* BaGa4O7 (Pmn21): ML-r2SCAN + SOC SOC-induced spin-splitting parameter α (conduction band) 0.0702 eV Å
* RbH3S2C6 (P-1): ML-r2SCAN + SOC SOC-induced spin-splitting parameter α (conduction band) 0.0000 eV Å
* Ag2O4W (Cm): ML-r2SCAN + SOC SOC-induced spin-splitting parameter α (conduction band) 0.0696 eV Å
* Ag2CaGeS3Te (P1): ML-r2SCAN + SOC SOC-induced spin-splitting parameter α (conduction band) 0.2357 eV Å
* Na6O6Po (R-3): ML-r2SCAN + SOC SOC-induced spin-splitting parameter α (conduction band) 0.0000 eV Å
* OS2Y2 (I41md): ML-r2SCAN + SOC SOC-induced spin-splitting parameter α (conduction band) 0.0669 eV Å
* C8H7NO6 (P21/m): ML-r2SCAN + SOC SOC-induced spin-splitting parameter α (conduction band) 0.0000 eV Å
* CaCuSe2SmTe (Cmcm): ML-r2SCAN + SOC SOC-induced spin-splitting parameter α (conduction band) 0.0000 eV Å
* Al3OsRuS3Si4 (I41/acd): ML-r2SCAN + SOC SOC-induced spin-splitting parameter α (conduction band) 0.0000 eV Å
* O10S2Sr6Zr3 (P1): ML-r2SCAN + SOC SOC-induced spin-splitting parameter α (conduction band) 0.0554 eV Å
* C13H11NTe3S (P-1): ML-r2SCAN + SOC SOC-induced spin-splitting parameter α (conduction band) 0.0000 eV Å
* HfO5S (C2/c): ML-r2SCAN + SOC SOC-induced spin-splitting parameter α (conduction band) 0.0000 eV Å
* HgC12N4H10Br2 (P-1): ML-r2SCAN + SOC SOC-induced spin-splitting parameter α (conduction band) 0.0000 eV Å
* O6PdTeZn (P-31c): ML-r2SCAN + SOC SOC-induced spin-splitting parameter α (conduction band) 0.0000 eV Å
* Mg2Nb2O7 (Imm2): ML-r2SCAN + SOC SOC-induced spin-splitting parameter α (conduction band) 0.0696 eV Å
* CrLi2N3Sr (Pbca): ML-r2SCAN + SOC SOC-induced spin-splitting parameter α (conduction band) 0.0000 eV Å
* KPa8Rb7S24 (Pm-3m): ML-r2SCAN + SOC SOC-induced spin-splitting parameter α (conduction band) 0.0000 eV Å
* Ca2Na3S6Sb (C2/m): ML-r2SCAN + SOC SOC-induced spin-splitting parameter α (conduction band) 0.0000 eV Å
* Cs2O3Ti (Cmcm): ML-r2SCAN + SOC SOC-induced spin-splitting parameter α (conduction band) 0.0000 eV Å
* Cs3O6TlY2 (C2/m): ML-r2SCAN + SOC SOC-induced spin-splitting parameter α (conduction band) 0.0000 eV Å
* C13H10N4 (Cc): ML-r2SCAN + SOC SOC-induced spin-splitting parameter α (conduction band) 0.0333 eV Å
* Ag3Br2ClMg3Se3 (P-1): ML-r2SCAN + SOC SOC-induced spin-splitting parameter α (conduction band) 0.0000 eV Å
* Ba2ZnB2S6 (C2/m): ML-r2SCAN + SOC SOC-induced spin-splitting parameter α (conduction band) 0.0000 eV Å
* C11H21O2As (P-1): ML-r2SCAN + SOC SOC-induced spin-splitting parameter α (conduction band) 0.0000 eV Å